Output of a DFT surrogate for possibly hypothetical materials (not calculations):

Pm-3n W(110) on Pnma Bi2S3(100) by ML-r2SCAN+rVV10 with HSE06 band edges (remark: this method failed a lab check) → Schottky barrier height for electrons 0.10 eV